Learned estimates of DFT results for materials that may not exist (not simulated directly):

compound  space group  system  theory  median free path (heat carriers) [nm]
Fe₂ZrS₅ (iron zirconium sulfide)  #62  at 300 kelvin  ML-r2SCAN  35.0
MgHgSn₂(SO₄)₆  #146  at 300 kelvin  ML-r2SCAN  5.9
CaNi₃(CO₃)₄  #155  at 300 kelvin  ML-r2SCAN+U  7.2
C20H13I  P212121  at 300 K  ML-r2SCAN+rVV10  11.5
Na2CeO3  C2/m  at 300 K  ML-r2SCAN  20.1
MgZn4S5  P3m1  at 300 K  ML-r2SCAN  204
Ba3AlNbS7  P63  at 300 K  ML-r2SCAN  31.1
TlCrF₄ (thallium chromium fluoride)  #14  at 300 kelvin  ML-r2SCAN+U  1.49
Ca3BCNCl2  Pnma  at 300 K  ML-r2SCAN  11.8
Ba₂TaN₃ (barium tantalum nitride)  #15  at 300 kelvin  ML-r2SCAN  17.8
Cd₃CaSb₂O₉  #2  at 300 kelvin  ML-r2SCAN  25.5
BaRh2S4  Fd-3m  at 300 K  ML-r2SCAN  27.4
Ba₂Ge₂HfTe₅  #12  at 300 kelvin  ML-r2SCAN  9.5
TlSmTe2  R-3m  at 300 K  ML-r2SCAN+rVV10  15.5
Ca₃Ir₂MoO₉ (calcium iridium molybdenum oxide)  #23  at 300 kelvin  ML-r2SCAN+U  26.9
CaRhO₂Cl  #63  at 300 kelvin  ML-r2SCAN  16.7